Machine-learning estimates:

## ScCr6Ga2Ge4 [P6/mmm], (11-22) face
ML-DFT (r2SCAN) results
work function Φ: 4.26 eV

## RbBaIrAu2 [Cmcm]
ML-DFT (r2SCAN) results
enthalpy of formation: -0.32 eV/atom